Surrogate-model predictions

According to surrogate HSE06, interstitial Mo atoms [+2] in bulk 2H-WSe2 has a diffusion barrier of 1.41 eV.

At the ML-HSE06 level, the Al_Zr substitutional defect next to a single Zr vacancy in Hf0.5Zr0.5O2 in hafnia's polar orthorhombic form, with Hf and Zr in alternate (001) planes shows a binding energy (positive if they attract) (between neutral defects) of 1.13 eV.

According to surrogate HSE06, scandium on the gallium site paired with substitutional zinc on the indium sublattice in InGaZnO4 [P2/m] (an ordered alloy) has a pair binding energy (Sc_Ga(0) + Zn_In(+1) → Sc_Ga–Zn_In(+1)) of 0.11 eV.

At the estimated HSE06 hybrid DFT level, a defect pair of interstitial vanadium and B substituting for Ga in monoclinic Ga₂O₃ shows an Eb (B_Ga⁰ + vanadiumᵢ²⁺ -> (B_Ga-vanadiumᵢ)²⁺, isolated defects minus complex) of 0.87 eV.

According to estimated HSE06, a nearest-neighbor pair of an O_As substitution and a Mg_Al substitution in zinc-blende AlAs has an energy gain upon Mg_Al(-1) + O_As(0) → Mg_Al–O_As(-1) of 1 eV.

At the ML-estimated HSE06 level, Ca on the Mo sublattice directly beside an interstitial N atom in 2H-MoS2 [P63/mmc] shows a neutral-state association energy of 1.74 eV.

At the estimated HSE06 level, substitutional Ni on the C site with Cl on the C sublattice as its nearest neighbour in 3C-SiC (remark: shallow levels aren't counted) shows a (+1/0) level measured from the valence band maximum of 2.08 eV.

According to ML-estimated HSE06, Al at a Si site next to a Cu interstitial in SiGe, ordered as zinc blende (the real alloy is random) has a binding energy (positive if they attract) (Al_Si(-1) + Cu_i(+1) → Al_Si–Cu_i(0)) of 0.51 eV.